These calculated values have been blurred a little, so none is exact.

Note on arsenic diffusing interstitially in cuprite Cu₂O (No. 224, q = +1) (remark: The lowest form's or the saddle's largest moves, in the smaller cell and then in HSE06, add up to over 0.8 Å, so HSE06's value is less sure): migration barrier in all three dimensions with approximate r2SCAN is about 0.37 eV.
The migration barrier in all three dimensions obtained with approximate HSE06 for phosphorus diffusing interstitially in bixbyite Y₂O₃ (No. 206, q = +5) (remark: r2SCAN's barrier changed by -0.50 eV from the smaller supercell to the larger, so it may not be converged in the cell's size) is 2.55 eV.
Based on approximate r2SCAN, the migration barrier in the (0 0 1) plane for nitrogen diffusing interstitially in hcp Co (No. 194) is estimated at 1.65 eV.
The approximate HSE06 result for the migration barrier in all three dimensions of potassium diffusing interstitially in garnet Y₃Al₅O₁₂ (No. 230, q = +1) (remark: 1 of the search's elastic bands or relaxations gave no result, which could hide a lower path) is about 0.76 eV.
Entry for argon diffusing interstitially in bixbyite In₂O₃ (No. 206, q = 0): approximate HSE06 migration barrier in all three dimensions = 2.3 eV.
Estimated migration barrier in all three dimensions for phosphorus diffusing interstitially in rock-salt MgO (No. 225, q = -1) (approximate HSE06): 1.24 eV.
The predicted migration barrier in all three dimensions for lithium diffusing interstitially in ordered zinc-blende SiGe (No. 216, q = +1), using approximate r2SCAN, is about 0.5 eV.
The approximate HSE06 prediction for the migration barrier in all three dimensions of F migration by the interstitial mechanism in ZnSe (F-43m, zinc-blende, charge -1) is about 1.25 eV.
Method: approximate r2SCAN; property: migration barrier in all three dimensions; structure: ruthenium diffusing interstitially in zinc-blende InP (No. 216, q = 0, unpaired electrons: 2); value: about 0.4 eV.
The predicted migration barrier in all three dimensions for migration of the In_{Ti}–V_{Ti} pair in rutile TiO₂ (No. 136, q = -5) (remark: The guest and the vacancy have formal charges of one sign, so they may repel, and be kept together only by the definition), using approximate HSE06, is about 1.95 eV.
For tungsten diffusing interstitially in anatase TiO₂ (No. 141, q = +6) (remark: In r2SCAN a form with the displaced host atom further from the guest, or the host further rearranged, lies up to 0.5 eV below the lowest compact form), we find the approximate HSE06 migration barrier in all three dimensions to be 2.7 eV.
We report the approximate HSE06 migration barrier along [0 0 1] for migration of the La_{Zr}–V_{Zr} pair in monoclinic ZrO₂ (No. 14, q = -5) as 2.4 eV.
